Properties predicted by machine learning for possibly hypothetical materials.

Hf4WAl2Si (I4/mcm)
functional: ML-r²SCAN
bulk modulus B_0: 144 GPa